Task: estimate the ML-HSE result for Al2Ni6Dy3 in Im-3m (remark: 4f levels left out).
Answer: estimated electronic band gap 0.00 eV